Output of a DFT surrogate for real and hypothetical materials (not simulated directly):

Sc (Im-3m, No. 229), dilute Au impurity by ML-r²SCAN => heat of solution from its element -1.46 eV
K3AlAs2 (P-1, No. 2), Si_Al by ML-DD-RSH-CAM (remark: further charges may be stable) => transition level above valence band (+1/0) 1.38 eV
Al(C2N3)(CN2) (Cmcm, No. 63) by ML-r2SCAN+rVV10 => formation energy -0.19 eV/atom
GaP0.3125Sb0.6875/GaAs0.5Sb0.5 on Al0.5Ga0.5As0.25Sb0.75(001) by ML-HSE06 + SOC (remark: this method failed a lab check) => electron barrier from the first layer into the second -0.21 eV
CaCu5-type ThIr5 (0001)/orthorhombic YAlO3 (001) stack by ML-r2SCAN+rVV10 (remark: this method failed a lab check) => work of separation 2.19 J/m²
orthorhombic TcP3 (100)/hexagonal InN (0001)A interface by ML-r2SCAN+rVV10 with HSE06 band edges => valence offset (film less substrate) 0.80 eV
Sr10SnPbSe12 (I4mm, No. 107) by ML-r2SCAN+rVV10 => estimated band gap 1.49 eV
RbTbZnTe3 (Cmcm, No. 63) by ML-r2SCAN and r2SCAN+rVV10 => static dielectric constant 11.8
Hg2SnSe4 (I-4), interstitial H by an ML model of the study of a defect (r2SCAN+rVV10, against HSE06's band edges) (remark: further charges may be stable) => defect's formation energy in mid-gap, under the growth that favours it 0.73 eV
HfRuIr6 (P4/mmm, No. 123) by ML-r²SCAN => plasma frequency 5.68 eV
Ti2Mo3Os4Rh15 (C2/m, No. 12), (0 0 1) surface by ML-RPBE => adsorption energy of N by RPBE -0.37 eV
β-Al0.75Ga1.25O3/β-Al1.5In0.25Ga0.25O3 on β-Al0.5In0.5GaO3(−201) by an ML model of a dielectric-dependent hybrid + SOC (remark: this method failed a lab check) => hole barrier from the first layer into the second 0.17 eV
amorphous W35Hf31Al23B11 oxynitride with 17% N by ML-r²SCAN (remark: a learned potential made the glass) => static dielectric constant 13.0
LiCdBO3 (P-6, No. 174), oxygen diffusion via vacancies, ion charge: -2, path: the easiest by ML-r2SCAN on a learned potential's paths => migration barrier 0.92 eV
Mn2TeF8 (C2/m, No. 12) by ML-r2SCAN+U => bulk modulus 61 GPa
Sr4MgRh (C2/c) by ML-r²SCAN => plasma frequency 2.36 eV